Neural-network predictions for materials that may not exist

[ML-HSE06+SOC] AlAs0.4375Sb0.5625/In0.4375Al0.4375Ga0.125As on InP(001) (remark: this method failed a lab check): Ev(first layer) - Ev(second layer) = 0.28 eV
[ML-HSE06+SOC] Mg0.125Zn0.875O/Al0.875Ga0.125N on GaN(10−10) (remark: this method failed a lab check): Ev(first layer) - Ev(second layer) = 0.50 eV
[ML-HSE06+SOC] Si0.125Ge0.875–In0.375Al0.625P0.75Sb0.25 heterointerface, pseudomorphic on Si(001) (remark: this method failed a lab check): Ev(first layer) - Ev(second layer) = 0.49 eV
[ML-HSE06+SOC] In0.1875Ga0.8125As/In0.25Al0.75As on GaAs(110) (remark: this method failed a lab check): Ev(first layer) - Ev(second layer) = 0.38 eV
[ML-HSE06+SOC] GaAs/In0.0625Al0.9375As0.3125P0.6875 on InP(001) (remark: this method failed a lab check): Ev(first layer) - Ev(second layer) = 0.67 eV
[ML-HSE06+SOC] Cd0.8125Mg0.1875S0.375Se0.625/MgS0.4375Te0.5625 on InP(001) (remark: this method failed a lab check): Ev(first layer) - Ev(second layer) = -0.52 eV
[ML-HSE06+SOC] Si0.4375Ge0.5625–In0.125Al0.875As heterointerface, pseudomorphic on In0.8125Al0.1875P(001) (remark: this method failed a lab check): Ev(first layer) - Ev(second layer) = 0.77 eV
[ML-HSE06+SOC] In0.9375Ga0.0625As0.0625P0.9375–ZnS0.3125Te0.6875 heterointerface, pseudomorphic on InP(001) (remark: this method failed a lab check): Ev(first layer) - Ev(second layer) = -0.19 eV
[ML-HSE06+SOC] In0.1875Ga0.8125As0.3125P0.6875–In0.0625Al0.9375As heterointerface, pseudomorphic on AlP(001) (remark: this method failed a lab check): Ev(first layer) - Ev(second layer) = 0.16 eV
[ML-HSE06+SOC] Hg0.1875Zn0.8125S0.375Te0.625–In0.1875Ga0.8125P0.6875Sb0.3125 heterointerface, pseudomorphic on InP(001) (remark: this method failed a lab check): Ev(first layer) - Ev(second layer) = -0.38 eV
[ML-HSE06+SOC] In0.1875Al0.8125P–In0.25Al0.75As0.875P0.125 heterointerface, pseudomorphic on GaAs(001) (remark: this method failed a lab check): Ev(first layer) - Ev(second layer) = -0.48 eV
[ML-HSE06+SOC] AlP0.875Sb0.125–GaSb heterointerface, pseudomorphic on GaAs(001) (remark: this method failed a lab check): Ev(first layer) - Ev(second layer) = -1.64 eV
[ML-HSE06+SOC] Ge0.875Sn0.125–Ge0.90625Sn0.09375 heterointerface, pseudomorphic on GaAs(001) (remark: this method failed a lab check): Ev(first layer) - Ev(second layer) = 0.05 eV
[ML-HSE06+SOC] In0.625Al0.375As0.5625Sb0.4375/Zn0.1875Cd0.8125Se0.5625Te0.4375 on GaSb(001) (remark: this method failed a lab check): Ev(first layer) - Ev(second layer) = 0.56 eV
[ML-HSE06+SOC] In0.75Al0.25P/InAs0.4375P0.5625 on GaSb(001) (remark: this method failed a lab check): Ev(first layer) - Ev(second layer) = -0.13 eV
[ML-HSE06+SOC] Si0.84375Ge0.0625Sn0.09375–Si0.375Ge0.625 heterointerface, pseudomorphic on Ge(110) (remark: this method failed a lab check): Ev(first layer) - Ev(second layer) = -0.18 eV
[ML-HSE06+SOC] AlAs0.3125P0.6875/ZnS0.5625Te0.4375 on InP(110) (remark: this method failed a lab check): Ev(first layer) - Ev(second layer) = -0.05 eV
[ML-HSE06+SOC] Zn0.5Mg0.5Se–Si heterointerface, pseudomorphic on Si0.5Ge0.5(001) (remark: this method failed a lab check): Ev(first layer) - Ev(second layer) = -1.09 eV
[ML-HSE06+SOC] AlAs0.1875P0.1875Sb0.625/InP on GaAs(001) (remark: this method failed a lab check): Ev(first layer) - Ev(second layer) = 0.64 eV
[ML-HSE06+SOC] In0.375Ga0.625P/Al0.1875Ga0.8125As on AlAs(001) (remark: this method failed a lab check): Ev(first layer) - Ev(second layer) = -0.31 eV
[ML-HSE06+SOC] In0.375Ga0.625As/In0.4375Al0.5Ga0.0625As on GaSb(001) (remark: this method failed a lab check): Ev(first layer) - Ev(second layer) = 0.29 eV
[ML-HSE06+SOC] Hg0.3125Cd0.6875S–GaSb heterointerface, pseudomorphic on CdSe(110) (remark: this method failed a lab check): Ev(first layer) - Ev(second layer) = -1.51 eV
[ML-HSE06+SOC] Al0.4375Ga0.5625As–GaAs0.6875P0.3125 heterointerface, pseudomorphic on Ge(110) (remark: this method failed a lab check): Ev(first layer) - Ev(second layer) = -0.16 eV
[ML-HSE06+SOC] GaAs/Al0.0625Ga0.9375As on ZnSe(001) (remark: this method failed a lab check): Ev(first layer) - Ev(second layer) = 0.03 eV